Surrogate-model predictions

D03 LaMg3(110) deposited on hexagonal Nb4AlC3(0001) was studied in ML-predicted r²SCAN+rVV10, where its work of separation equals 2.8 J/m².